Ta$_{0.91}$Sr$_{0.09}$O$_{2.36}$ glass by ML-r2SCAN+rVV10 (remark: a learned potential made the glass) -> ΔE$_{form}$ -3.07 eV per atom
La$_{16}$Sn$_{12}$Bi$_2$Ru$_4$Pt$_3$ (space group #38), (113) surface by ML-r²SCAN -> surface energy per unit area 0.93 J m-2
InGa$_2$Sb$_3$ (space group #36) by ML-HSE -> electronic dielectric constant 13.6
amorphous Sb69Y31 oxynitride with 38% N by ML-r²SCAN (remark: a learned potential made the glass) -> energy of formation per atom -1.61 eV per atom
Si6Ge4Te5 (space group P21/m) by ML-r²SCAN -> estimated electronic band gap 0.03 eV
orthorhombic perovskite-structured YAlO$_3$(001)–Ta(110) interface by ML-r2SCAN+rVV10 (remark: this method failed a lab check) -> work of separation 2.19 J m-2
Ga$_3$ScN$_4$ (space group #13) by ML-r²SCAN -> shear elastic modulus 114 GPa
Si$_{0.39}$La$_{0.33}$Al$_{0.22}$Ta$_{0.06}$O$_{1.755}$ glass by an ML model of a learned potential -> density 4.28 g/cc
In0.0625Al0.9375As0.6875P0.3125/In0.1875Ga0.8125As0.3125P0.6875 on GaAs(110) by ML-HSE06 + SOC (remark: this method failed a lab check) -> valence-band edge of the first layer above that of the second layer -0.36 eV
SrCa$_4$O$_5$ (space group #12), Cl-on-O substitution by ML-r2SCAN with HSE06 band edges (remark: further charges may be stable) -> acceptor level (−1/0) above E$_v$ 5.33 eV
amorphous Zn54Ga31N15 oxide by ML-r2SCAN+rVV10 (remark: a learned potential made the glass) -> Young's modulus 91 GPa
scheelite-structured BaWO$_4$(101)–TiAl(101) interface by ML-r2SCAN+rVV10 (remark: this method failed a lab check) -> work of separation 0.74 J m-2
Fe (space group C2/c), (100) surface by ML-BEEF-vdW, on RPBE's structures -> energy of adsorption E$_{ad}$ of nitrogen at the BEEF-vdW level -0.87 eV
interface of InSb$_{1-x}$P$_x$ (x = 0.5) with Zn$_x$Mg$_{1-x}$Se (x = 0.6875), pseudomorphic on GaAs(001) by ML-HSE06 + SOC (remark: this method failed a lab check) -> conduction-band edge of the second layer above that of the first layer 0.43 eV
SrHfO$_3$(010) deposited on Ag$_2$MoO$_4$(110) by ML-r2SCAN+rVV10 (remark: this method failed a lab check) -> work of separation 1.30 J m-2
Li$_2$Pb$_3$Br$_8$ (space group #12) by ML-r2SCAN+rVV10 -> effective mass of electrons 0.60 m_0
Ba$_2$Hf$_7$O$_{16}$ (space group #36), missing O atom by ML-DD-RSH-CAM (remark: further charges may be stable) -> donor level (0/+1) above E$_v$ 5.26 eV
Cu$_3$Al$_3$SiSe$_8$ (space group #81) by ML-r²SCAN -> bulk modulus B$_0$ 62 GPa
Zr$_{0.55}$Y$_{0.37}$La$_{0.08}$O$_{1.775}$ glass by ML-r2SCAN+rVV10 (remark: a learned potential made the glass) -> Young's modulus 125 GPa
LaAg2Zr2NbO9 (space group Fmmm) by ML-r2SCANh -> electronic dielectric constant 5.12
Ge$_3$SiO$_8$ (space group #154), Ga-on-Si substitution by ML-r2SCAN with HSE06 band edges (remark: further charges may be stable) -> acceptor level (−1/0) above E$_v$ 2.21 eV
amorphous B0.9Sr0.1O1.45 on Si by ML-r2SCAN with hybrid band edges (remark: a learned potential made the glass; this method failed a lab check) -> conduction-band edge of the insulator above that of the semiconductor 3.06 eV
Ca$_3$Nd$_2$Si$_3$O$_{12}$ (space group #230) by ML-r2SCAN+U and HSE06 -> ε$_s$ 11.7
MgSn$_2$Ir$_3$Pd$_{18}$ (space group #225), (110) surface by ML-r²SCAN -> energy of adsorption of CO (r²SCAN meta-GGA) -2.35 eV